Machine-learning estimates, not calculations

estimated r2SCAN+rVV10 predicts that a film of hexagonal FeSn (202̄1) on tetragonal SrCu₂O₂ (100) (remark: this method failed a lab check: work of separation) has a work of separation of 1.2 J/m2.
estimated r2SCAN+rVV10 predicts that a film of tetragonal TiGa₃ (001) on Heusler Co₂MnSn (111) has a work of separation of 4 J/m2.
estimated r2SCAN+rVV10 gives a film of hexagonal NiSb (101̄1) on antifluorite Rh₂P (100) a work of separation of 3.7 J/m2.
estimated r2SCAN+rVV10 gives a film of hexagonal WC (101̄0) on cubic InP (100) (remark: this method failed a lab check: work of separation) a work of separation of 2.5 J/m2.